Approximate values from a learned model for real and hypothetical materials

compound; symmetry; system; functional; four-phonon share of heat-carrying phonon scattering in per cent
monoclinic Cs2Ga6N2Te7; C2/m, No. 12; at 300 K; ML-r²SCAN+rVV10; 16.3